Surrogate-model predictions

According to ML-estimated r²SCAN+rVV10, the Co2Si(101)/Cu(110) interface has a work of separation of 3.72 J/m².
According to ML-estimated r²SCAN+rVV10, the Pt(100)/PtO2(010) interface (remark: this method failed a lab check: work of separation) has a work of separation of 2.62 J/m².
According to ML-estimated r²SCAN+rVV10, Pa-3 PtP2(110) on Pna21 BiInO3(100) has a work of separation of 1.42 J/m².
According to ML-estimated r²SCAN+rVV10, the LuVO4(100)/TiO2(110) (P42/mnm) interface has a work of separation of 1.49 J/m².
According to ML-estimated r²SCAN+rVV10, the Nd(0001)/Dy(0001) interface has a work of separation of 2.26 J/m².
According to ML-estimated r²SCAN+rVV10, Fm-3m ScS(100) on P2/c MgWO4(110) (remark: this method failed a lab check: work of separation) has a work of separation of 1.05 J/m².
At the ML-estimated r²SCAN+rVV10 level, the Ba5Ta4O15(0001)/B6P(0001) interface shows a work of separation of 0.37 J/m².
At the ML-estimated r²SCAN+rVV10 level, the Ni3Sn4(001)/Mo2N(001) interface shows a work of separation of 2.52 J/m².